ML estimates for real and hypothetical materials

We ran ML-r2SCAN+rVV10 on NaGaH4 [Cmmm] and found that its predicted logarithmic volume derivative of the minimum direct bandgap is 0.55 eV.

When Rh5ZnSc2B2 [P4/mbm, No. 127] is calculated with ML-r²SCAN, the hyperbolic window width is 0.000 eV.

When Ni49Hf38Si13 metallic glass (at.%) is calculated with ML-r²SCAN (remark: a learned potential made the glass), the mean coordination number (MCN) is 11.9.

When Fe8Ga3Cr4AlC4 [Cmc2_1, No. 36] is calculated with ML-r²SCAN, the largest principal plasma frequency is 1.85 eV.

We ran ML-r2SCAN shifted to the HSE06 gap on SrRhIO6 [R-3] and found that its n(E ⊥ c) at 589 nm is 2.13.

When Yb8Ge11 [Imm2, No. 44] is calculated with ML-r²SCAN, the D(EF) is 0.82 per eV per atom.

We ran ML-r2SCAN with spin–orbit coupling on Cs2Ge3TeAs3Se12 [P-4, No. 81] and found that its conduction band spin-splitting energy is 6.8 meV.

When B2Si2O5(OH)4 [P1] is calculated with ML-r2SCAN and r2SCAN+rVV10, the highest polar longitudinal optical phonon frequency is 3762 cm^-1.